Estimates, from a fitted model

# ML-estimated thermal conductivity [W/(m K)]; ML-estimated formation enthalpy [eV per atom]; ML-estimated Debye temperature θ_D [K]; ML-estimated volume per atom [Å³]; ML-estimated linear coefficient of thermal expansion [10⁻⁶/K]
EuCa<sub>3</sub>Te<sub>4</sub>: 2.35 -1.91 215 33.5 14.3
K<sub>6</sub>BaSe<sub>4</sub>: 1.49 -1.50 191 35.8 27.5
ZnMo<sub>2</sub>O<sub>4</sub>: 7.9 -1.89 403 11.52 6.3
RbMgBi: 2.57 -0.56 187 35.2 23.4
MgSnO<sub>3</sub> (magnesium metastannate): 11.5 -2.44 565 11.13 8.0
BaPdF<sub>4</sub>: 1.88 -2.86 219 17.56 12.9
CeFe2P2 (#139): 5.0 -0.99 407 15.36 13.2
YbBa<sub>2</sub>Sb<sub>2</sub>: 0.94 -1.23 166 38.2 15.8